Machine-learning estimates, not calculations

When Fm-3m TiC(100) on P-421m BaS3(001) is calculated with estimated r2SCAN+rVV10 (remark: this method failed a lab check: work of separation), the work of separation is 1.1 J m⁻².

We ran estimated r2SCAN+rVV10 on Cmcm ZrSi(010) on Pnma Co2Si(001) and found that its work of separation is 3.6 J m⁻².

We ran estimated r2SCAN+rVV10 on the ZnPdF6 (0001)/Cr2O3 (0001) interface and found that its work of separation is 1.5 J m⁻².

We ran estimated r2SCAN+rVV10 on the K (110)/LaScO3 (001) (orthorhombic perovskite type) interface (remark: this method failed a lab check: a work of adhesion's change between two substrates) and found that its work of separation is 0.5 J m⁻².

We ran estimated r2SCAN+rVV10 on Ni(111) on NbC(001) (rock salt structure) (remark: this method has passed no lab check, and failed one on pairs that react) and found that its work of separation is 3.1 J m⁻².

We ran estimated r2SCAN+rVV10 on the CoGe2 (201)/Cr5B3 (001) interface and found that its work of separation is 4.5 J m⁻².

We ran estimated r2SCAN+rVV10 on P-3m1 Ba5Nb4O15(0001) on Pna21 ZnCl2(110) and found that its work of separation is 0.3 J m⁻².

When the tetragonal YSi2 (001)/Nb4AlC3 (0001) interface is calculated with estimated r2SCAN+rVV10, the work of separation is 4.1 J m⁻².

We ran estimated r2SCAN+rVV10 on the Pt5Se4 (001)/ZrMo2 (111) interface and found that its work of separation is 3.3 J m⁻².

When Fm-3m Pt(100) on P63/mmc BaNiO3(10-10) is calculated with estimated r2SCAN+rVV10 (remark: this method failed a lab check: work of separation), the work of separation is 0.7 J m⁻².

When the Nb (110)/Pt2Si3 (0001) interface is calculated with estimated r2SCAN+rVV10, the work of separation is 3.8 J m⁻².

When the YVO4 (110)/PtS (110) interface is calculated with estimated r2SCAN+rVV10, the work of separation is 0.7 J m⁻².

We ran estimated r2SCAN+rVV10 on the NiFe2O4 (100) [spinel (110)]/LaYO3 (100) interface and found that its work of separation is 2.8 J m⁻².

We ran estimated r2SCAN+rVV10 on R-3m KErTe2(10-14) on R-3m KLaTe2(01-12) and found that its work of separation is 0.5 J m⁻².

When P4/mbm YB4(110) on Fd-3m Si(111) is calculated with estimated r2SCAN+rVV10 (remark: this method failed a lab check: work of separation), the work of separation is 3.6 J m⁻².

When Fddd TiGe2(010) on P63/mmc La(0001) is calculated with estimated r2SCAN+rVV10, the work of separation is 2.3 J m⁻².

When the V3Sb (111)/Ag (100) interface is calculated with estimated r2SCAN+rVV10, the work of separation is 2.4 J m⁻².

When the VIr3 (111)/Ir (110) interface is calculated with estimated r2SCAN+rVV10, the work of separation is 5.2 J m⁻².

When the TiC (100)/LiI (100) interface is calculated with estimated r2SCAN+rVV10 (remark: this method failed a lab check: work of separation), the work of separation is 0.3 J m⁻².

We ran estimated r2SCAN+rVV10 on Ru(0001) on Al-ended Nb2AlC(0001) (211 MAX structure) (remark: this method has passed no lab check, and failed one on pairs that react) and found that its work of separation is 4.8 J m⁻².

When the CaZn2As2 (10-11)/Cu2MgSiSe4 (010) interface is calculated with estimated r2SCAN+rVV10, the work of separation is 0.5 J m⁻².

We ran estimated r2SCAN+rVV10 on the CsPbCl3 (100)/NiO (100) interface and found that its work of separation is 0.6 J m⁻².

We ran estimated r2SCAN+rVV10 on I4/mmm In(101) on P42/m La2Pd2O5(110) (remark: this method failed a lab check: work of separation) and found that its work of separation is 1.2 J m⁻².

We ran estimated r2SCAN+rVV10 on the MoSi2 (101)/cubic CsPbBr3 (100) interface (remark: this method failed a lab check: work of separation) and found that its work of separation is 0.7 J m⁻².

When the HgIn (10-14)/Ta2B (101) interface is calculated with estimated r2SCAN+rVV10, the work of separation is 2.7 J m⁻².

When the NbAs (001)/Mo3B2 (201) interface is calculated with estimated r2SCAN+rVV10, the work of separation is 4.7 J m⁻².

We ran estimated r2SCAN+rVV10 on the InTe (111)/ScPt3 (110) interface and found that its work of separation is 2.7 J m⁻².

When Fd-3m LaRu2(111) on P6/mmm LaZn5(0001) is calculated with estimated r2SCAN+rVV10, the work of separation is 3 J m⁻².

When the Mo2C (101)/Y2C (0001) interface is calculated with estimated r2SCAN+rVV10, the work of separation is 3.2 J m⁻².

We ran estimated r2SCAN+rVV10 on the TiAl (110)/MnAl (001) interface and found that its work of separation is 4.3 J m⁻².

We ran estimated r2SCAN+rVV10 on the Na (110)/PtCoO2 (11−20) (delafossite type) interface (remark: this method has passed no lab check, and failed one on pairs that react) and found that its work of separation is 1.6 J m⁻².

When the YGe (010)/InTaO4 (110) interface is calculated with estimated r2SCAN+rVV10 (remark: this method failed a lab check: work of separation), the work of separation is 2.5 J m⁻².